Y2AlN3 [P3]; ML-r²SCAN+rVV10; volume 14 Å³ per atom
LiBa4GaAs4 [Cm]; ML-r2SCAN; volume 31 Å³ per atom